* orthorhombic BeCr₂N₃ (Immm): ML-r2SCAN+rVV10 ΔHf -0.80 eV atom⁻¹
* Cu(111) grown on Li₂ZrF₆(20-21): ML-r2SCAN+rVV10 (remark: this method failed a lab check) work of separation (WoS) 0.28 J/m²
* Si₀.₅₆₂₅Ge₀.₄₃₇₅/Ge heterojunction (substrate: GaAs(001)): ML-HSE06 with spin–orbit coupling (remark: this method failed a lab check) conduction band discontinuity ΔEc (positive if higher in Ge) 0.34 eV
* rhombohedral CuRhS₂ (R-3m): ML-r2SCAN r2SCAN electronic dielectric constant 11.9
* LuPd(110) on t-ZrO₂(001): ML-r2SCAN+rVV10 with HSE06 band edges (remark: this method failed a lab check) n-type Schottky barrier 0.86 eV
* Ca₂N/monolayer PtS₂ contact: ML-r2SCAN+rVV10 unrelaxed W_sep 2.19 J/m²
* NbFe3P2O12 (I-42d), Nb migration by the interstitial mechanism, charge: 2, path: the easiest: ML-r2SCAN on a learned potential's paths migration energy 1.73 eV
* triclinic Co₂₃MnO₂₄ (P-1): ML-r2SCAN+U ΔHf -1.24 eV atom⁻¹
* rhombohedral Be₆C₂MgN₂ (R-3m): ML-r2SCAN rigidity modulus 178 GPa
* monoclinic AsCuSSe (P2₁/c), temperature: 300: ML-r2SCAN+rVV10 isotope-pure κph at T = 300 K, averaged over directions (BTE, r2SCAN) 3.18 W/(m·K)
* CdTe(110) covered by Hf₂Pd: ML-r2SCAN interface energy E_int 0.48 J/m²
* α-W(110) on SnO(001): ML-r2SCAN+rVV10 with HSE06 band edges (remark: this method failed a lab check) n-type Schottky barrier -0.10 eV
* orthorhombic perovskite NdO₃Ru: ML-DD-r2SCANH with spin-orbit coupling (remark: 4f levels left out) estimated VBM–CBM gap 1.47 eV
* Y3Mg2ZrAl6Ag8 (P2/m): ML-r2SCAN estimated VBM–CBM gap 0.00 eV
* monoclinic K₂O₆Pu₃ (C2/m): ML-r2SCAN rigidity modulus 32.6 GPa
* In₀.₀₆₂₅Ga₀.₉₃₇₅As/InAs₀.₁₂₅P₀.₈₇₅ heterojunction (substrate: GaAs(001)): ML-HSE06 with spin–orbit coupling (remark: this method failed a lab check) conduction band discontinuity ΔEc (positive if higher in InAs₀.₁₂₅P₀.₈₇₅) -0.11 eV
* Ga4SbP3 (P-43m), Ga migration by the interstitial mechanism, charge: 3, path: the easiest: ML-r2SCAN on a learned potential's paths migration energy 0.65 eV
* glassy Sn₂₇In₃.₈Ga₃.₈O₆₅.₄: ML-r2SCAN+rVV10 (remark: a learned potential made the glass) tensile modulus 128 GPa
* glassy GeTeSe (atomic ratio Ge:Te:Se = 24:25:51): ML-r2SCAN (remark: a learned potential made the glass) static dielectric constant ε0 11.6
* tetragonal AsCoZn (P4/nmm), (105) face: ML-r2SCAN γ_surf 0.93 J/m²
* IrCu2Zn2 (C2/c), (11-2) surface: an ML model of the study of adsorption in HSE06 (starting from r2SCAN+rVV10's structures) HSE06 adsorption energy of S -1.50 eV
* tetragonal Ca₃CdO₄ (I4/mmm), V_O defect: ML-HSE06 (remark: further charges may be stable) (0/-) charge transition level above the VBM 3.73 eV
* amorphous La82Al18 oxide: ML-r2SCAN+rVV10 (remark: a learned potential made the glass) tensile modulus 82 GPa
* BaPd2Al2 (Fddd), (111) surface: ML-r2SCAN electron work function 2.51 eV
* orthorhombic AlRh₆Si₅ (Immm): ML-r2SCAN bulk elastic modulus 232 GPa
* glassy Hf₁₉.₄Si₇.₁Nb₅.₈O₆₇.₆: ML-r2SCAN+rVV10 (remark: a learned potential made the glass) mass per unit volume 6.78 g/cm3
* β-Al1.25In0.25Ga0.5O3/β-Al0.75In0.5Ga0.75O3 on β-Al0.5Ga1.5O3(001): an ML model of a dielectric-dependent hybrid with spin–orbit coupling (remark: this method failed a lab check) conduction band discontinuity ΔEc (positive if higher in β-Al₀.₇₅In₀.₅Ga₀.₇₅O₃) -0.66 eV
* cubic magnesium germanide (Fm-3m), Li_Mg defect: ML-r2SCAN with HSE06 band edges (remark: further charges may be stable) (0/-) charge transition level above the VBM 0.02 eV
* β-Al₀.₅Ga₁.₅O₃/β-Al₁.₅In₀.₅O₃ heterojunction (substrate: β-Al₀.₂₅Ga₁.₇₅O₃(−201)): an ML model of a dielectric-dependent hybrid with spin–orbit coupling (remark: this method failed a lab check) valence band discontinuity ΔEv (positive if higher in β-Al₀.₅Ga₁.₅O₃) 0.01 eV
* TbFe6Ge2Pd4 (C2/m): ML-r2SCAN+rVV10 ΔHf -0.28 eV atom⁻¹
* triclinic AgAlGa₄S₉Zn (P-1), (010) face: ML-r2SCAN ionization potential 6.23 eV
* triclinic Bi₂Br₈Cl₁₂K₄Mn₅ (P-1): ML-r2SCAN+U conduction-band effective mass 2.49 m0